# Approximate values from a learned model for possibly hypothetical materials (not first-principles results)

We ran ML-DFT-r2SCAN on a (010) slab of monoclinic DyS₂ [P2₁/c, No. 14] and found that its ESS − EV (filled surface states) is 0.241 eV.

We ran ML-r2SCAN+U on the (001) surface of Rb2CrO(P2O7) [P212121] and found that its ESS − EV (filled surface states) is 0.170 eV.

When a (101̄) slab of monoclinic LiInAs₂O₇ [P2₁, No. 4] is calculated with ML-r2SCAN+U, the ESS − EV (filled surface states) is 0.58 eV.

When a (100) slab of orthorhombic C₂H₈I₃NSn [Pna2₁, No. 33] is calculated with ML-DFT-r2SCAN, the ESS − EV (filled surface states) is 0.224 eV.

When a (011̄2) slab of rhombohedral InF₃ [R3̄c, No. 167] is calculated with ML-r2SCAN+U, the ESS − EV (filled surface states) is 1.69 eV.

We ran ML-r2SCAN+U on a (111) slab of cubic Sr₂MnTeO₆ [Fm3̄m, No. 225] and found that its ESS − EV (filled surface states) is 0.211 eV.

We ran ML-DFT-r2SCAN on a (111) slab of tetragonal Pr₂Ti₂O₅S₂ [I4/mmm, No. 139] and found that its ESS − EV (filled surface states) is 0.259 eV.

We ran ML-DFT-r2SCAN on a (110) slab of tetragonal HgCu₂O₄ [I4₁/a, No. 88] and found that its ESS − EV (filled surface states) is 0.279 eV.

When a (130) slab of monoclinic NaSnO(PO₄) [C2/c, No. 15] is calculated with ML-DFT-r2SCAN, the ESS − EV (filled surface states) is 1.09 eV.

We ran ML-DFT-r2SCAN on a (0001) slab of trigonal SrLa₄Ti₄O₁₅ [P3, No. 143] and found that its ESS − EV (filled surface states) is 0.166 eV.

When a (100) slab of orthorhombic Ni₃Sn₂O₇ [Cmc2₁, No. 36] is calculated with ML-DFT-r2SCAN, the ESS − EV (filled surface states) is 0.275 eV.

When a (001) slab of tetragonal ordered Mg₀.₅Zn₀.₅O [P4̄m2, No. 115] is calculated with ML-DFT-r2SCAN, the ESS − EV (filled surface states) is 0.289 eV.